# Neural-network predictions for materials that may not exist (not simulated directly)

- Pt6 Ta2 Ti1 (C2/m): ML-r²SCAN maximum ρλ over the transport axes 26.6 ×10⁻¹⁶ Ω m²
- amorphous 50HfO2–34ZrO2–16GeO2 (mol%): ML-r2SCAN+rVV10 (remark: a learned potential made the glass) average bond length 2.080 Å
- Al16 Mg13 (P6222): ML-r²SCAN lowest unscreened intraband plasma energy over electric-field directions 4.05 eV
- S4 V5 (I4/m): ML-r²SCAN largest magnetic moment from the spin density integrated over an atomic sphere 1.50 Bohr magnetons
- Ga4 Mg2 Ni2 Pt2 Th3 (C222): ML-r²SCAN absorptive part of the interband relative permittivity at 1.5 eV 28.0
- Mo1 O8 Se1 Sr4 (C2/m): ML-r2SCAN+U negative ratio of transverse to axial strain 0.309
- O18 Si3 Sm4 Ti3 (P21/c): ML-r²SCAN hole-polaron mass m_pol 14.3 m0
- S5 Sn6 (C2/m): ML-rev-vdW-DF2 average volume per atom 25.9 Å^3/atom